Machine-learning estimates, not calculations

Task: estimate the ML-DFT-HSE06 result for the (Ge_C + F_C) complex in 4H-SiC.
Answer: binding energy E_b (F_C^{1+} + Ge_C^{0} → (F_C–Ge_C)^{1+}, energy released on pairing) 1.03 eV

Task: estimate the ML-DFT-HSE06 result for the (Si_In + In_O) complex in bixbyite In2O3 (#206) (remark: shallow levels aren't counted).
Answer: (4+/2+) thermodynamic transition level above the valence band edge 1.54 eV

Task: estimate the surrogate DFT-HSE06 result for the (Be_i + Si_O) complex in rutile GeO2 (#136).
Answer: binding energy E_b (Si_O^{1-} + Be_i^{2+} → (Si_O–Be_i)^{1+}, energy released on pairing) 1.35 eV

Task: estimate the surrogate DFT-HSE06 result for Ba on Zr's site next to N on O's site in monoclinic ZrO2 (P21/c).
Answer: binding energy E_b (Ba_Zr^{2-} + N_O^{2+} → (Ba_Zr–N_O)^{0}, energy released on pairing) 1.82 eV

Q: What does surrogate DFT-HSE06 give for an interstitial vanadium atom complexed with substitutional Cl on the O site in corundum (Al2O3) (remark: shallow levels aren't counted)?
A: The (1-/2-) thermodynamic transition level above the valence band edge is 7.95 eV.

Task: estimate the ML-predicted DFT-HSE06 result for the (Na_i + Ag_In) complex in InP (remark: shallow levels aren't counted).
Answer: (0/1-) thermodynamic transition level above the valence band edge 0.22 eV

Q: What does ML-estimated DFT-HSE06 give for La on Sn's site next to a vacancy of O in rutile SnO2 (P42/mnm)?
A: The binding energy E_b (La_Sn^{1-} + V_O^{2+} → (La_Sn–V_O)^{1+}, energy released on pairing) is 1.5 eV.

Task: estimate the ML-predicted DFT-r2SCAN result for Re_i migration in monoclinic HfO2 (#14) (charge state +1).
Answer: migration barrier 3.16 eV

Task: estimate the ML-predicted DFT-HSE06 result for the (Fe_Hf + F_O) complex in ordered Hf0.5Zr0.5O2 (#7) (ordered alloy).
Answer: binding energy E_b (F_O^{1+} + Fe_Hf^{2-} → (F_O–Fe_Hf)^{1-}, energy released on pairing) 0.65 eV

Task: estimate the surrogate DFT-HSE06 result for a vacancy of C next to interstitial N in C (Fd-3m).
Answer: binding energy E_b (V_C^{0} + N_i^{1+} → (V_C–N_i)^{1+}, energy released on pairing) 6.43 eV

Task: estimate the estimated DFT-HSE06 result for interstitial Cr next to interstitial Li in β-Ga2O3 (C2/m) (remark: shallow levels aren't counted).
Answer: (4+/3+) thermodynamic transition level above the valence band edge 1.03 eV

Q: What does estimated DFT-HSE06 give for Re on Si's site next to Sn on Si's site in alpha-quartz SiO2 (P3221) (remark: shallow levels aren't counted)?
A: The (3+/2+) thermodynamic transition level above the valence band edge is 0.63 eV.

Q: What does ML-predicted DFT-HSE06 give for Cr_i migration in orthorhombic Si2N2O (#36) (charge state +3)?
A: The migration barrier is 0.69 eV.

Q: What does estimated DFT-HSE06 give for an interstitial vanadium atom complexed with a substitutional Bi impurity in Si?
A: The binding energy E_b (Bi_Si^{1+} + vanadium_i^{0} → (Bi_Si–vanadium_i)^{1+}, energy released on pairing) is 0.25 eV.

Q: What does surrogate DFT-HSE06 give for the (Zr_Si + Al_Si) complex in beta-Si3N4?
A: The binding energy E_b (neutral pair from neutral constituents, energy released on pairing) is 0.07 eV.

Q: What does surrogate DFT-HSE06 give for Al on W's site next to C on Se's site in 2H-WSe2 (P63/mmc) (remark: shallow levels aren't counted)?
A: The (0/1-) thermodynamic transition level above the valence band edge is 0.32 eV.

Q: What does ML-predicted DFT-r2SCAN give for the Sn–vacancy pair moving on the Zn sublattice in ZnSe (charge state -2)?
A: The migration barrier is 1.72 eV.

Task: estimate the estimated DFT-HSE06 result for Be on La's site next to interstitial Be in hexagonal La2O3 (P-3m1).
Answer: binding energy E_b (Be_La^{1-} + Be_i^{0} → (Be_La–Be_i)^{1-}, energy released on pairing) 0.98 eV

Q: What does surrogate DFT-HSE06 give for the Zr–vacancy pair moving on the Ga sublattice in GaSb (charge state -2)?
A: The migration barrier is 2.04 eV.

Q: What does ML-DFT-HSE06 give for the (N_i + Lu_Si) complex in zircon-type HfSiO4 (remark: shallow levels aren't counted)?
A: The (3+/2+) thermodynamic transition level above the valence band edge is 0.14 eV.

Task: estimate the ML-DFT-HSE06 result for the (H_i + P_O) complex in cubic Y2O3 (remark: shallow levels aren't counted).
Answer: (2+/0) thermodynamic transition level above the valence band edge 2.22 eV

Q: What does estimated DFT-HSE06 give for the (P_Ti + In_Ti) complex in antiferrodistortive SrTiO3 (remark: shallow levels aren't counted)?
A: The (0/2-) thermodynamic transition level above the valence band edge is 3.33 eV.

Q: What does ML-estimated DFT-r2SCAN give for Hf_i migration in zinc blende BAs (#216) (charge state 0)?
A: The migration barrier is 2.77 eV.

Q: What does surrogate DFT-HSE06 give for an interstitial vanadium atom complexed with substitutional Ti on the Ga site in GaP (remark: shallow levels aren't counted)?
A: The (1+/0) thermodynamic transition level above the valence band edge is 1.33 eV.